## amorphous Li–Si–O (23.4 at.% Li, 21.6 at.% Si and 55 at.% O)
ML-r2SCAN+rVV10 results
remark: a learned potential made the glass
material density: 2.4 g cm⁻³

## amorphous Si–Nb–Al–O (17.1 at.% Si, 9.2 at.% Nb, 6.6 at.% Al and 67.1 at.% O)
ML-r2SCAN+rVV10 results
remark: a learned potential made the glass
Young's modulus: 65 GPa

## NiYSb (space group P-62m)
ML-r2SCAN results
bulk modulus B: 99 GPa

## Ca4Cu2O9 (space group P-3c1)
ML-r2SCAN results
predicted bandgap: 0.9 eV

## CrNa2F4 (space group P2_1/c)
ML-r2SCAN results
hole mass: 16 m₀

## LaGa2(10-11) on top of Y2Si2O7(010)
ML-r2SCAN+rVV10 with HSE06 band edges results
remark: this method failed a lab check
electron injection barrier: 2.2 eV

## PtPd6IrAl4O24 (space group P-1)
ML-r2SCAN results
ħω_p: 0.8 eV

## Ti2CdNi (space group P4/mmm), (102) surface
ML-r2SCAN results
specific surface energy: 1.6 J/m2